1. tetragonal Ba2CaWO6(101)/rhombohedral GaBO3(10-14) junction: ML-r2SCAN+rVV10 with HSE06 band edges valence band step from GaBO3 to Ba2CaWO6 2.76 eV
2. orthorhombic CsS(010)/hexagonal ZnO(10-10) junction: ML-r2SCAN+rVV10 with HSE06 band edges valence band step from ZnO to CsS 1.52 eV
3. rhombohedral Ga2O3(0001)/rhombohedral ZnPtF6(01-12) junction, coincidence cell 2: ML-r2SCAN+rVV10 with HSE06 band edges valence band step from ZnPtF6 to Ga2O3 1.75 eV
4. I4122 CdAs2(110) on Fm-3m KCl(100): ML-r2SCAN+rVV10 with HSE06 band edges valence band step from KCl to CdAs2 3.45 eV
5. F-43m ScPdSb(110) on F-43m BeTe(110): ML-r2SCAN+rVV10 with HSE06 band edges valence band step from BeTe to ScPdSb 1.30 eV
6. rhombohedral Ba2NF(10-14)/hexagonal LaSeF(0001) junction: ML-r2SCAN+rVV10 with HSE06 band edges valence band step from LaSeF to Ba2NF 1.04 eV
7. rutile CoF2(101)/rhombohedral Al2O3(01-12) junction, coincidence cell 2: ML-r2SCAN+rVV10 with HSE06 band edges valence band step from Al2O3 to CoF2 0.98 eV
8. tetragonal Ag4SiO4(101)/pyroxene-type BiGaO3(001) junction: ML-r2SCAN+rVV10 with HSE06 band edges valence band step from BiGaO3 to Ag4SiO4 0.44 eV
9. rock-salt KF(100)/cubic Si(111) junction: ML-r2SCAN+rVV10 with HSE06 band edges valence band step from Si to KF -5.09 eV
10. tetragonal La2O2Te(102)/cubic ZnSe(110) junction: ML-r2SCAN+rVV10 with HSE06 band edges valence band step from ZnSe to La2O2Te 1.24 eV
11. tetragonal BaHfN2(001)/X1-La2SiO5(010) junction: ML-r2SCAN+rVV10 with HSE06 band edges valence band step from La2SiO5 to BaHfN2 3.33 eV
12. Fm-3m HfO2(110) on Fd-3m CoAl2O4(111): ML-r2SCAN+rVV10 with HSE06 band edges valence band step from CoAl2O4 to HfO2 -1.20 eV
13. monoclinic Zn2V2O7(021)/cubic InP(100) junction: ML-r2SCAN+rVV10 with HSE06 band edges valence band step from InP to Zn2V2O7 -2.67 eV
14. loellingite FeAs2(010)/antiperovskite Na3OCl(110) junction, coincidence cell 2: ML-r2SCAN+rVV10 with HSE06 band edges valence band step from Na3OCl to FeAs2 -0.02 eV
15. tetragonal Sr3SiO5(101)/cubic RbCaF3(110) junction: ML-r2SCAN+rVV10 with HSE06 band edges valence band step from RbCaF3 to Sr3SiO5 3.55 eV
16. monoclinic ScAl3N4(010) [wurtzite (11-20)]/cubic Ag2O(100) junction: ML-r2SCAN+rVV10 with HSE06 band edges valence band step from Ag2O to ScAl3N4 -0.30 eV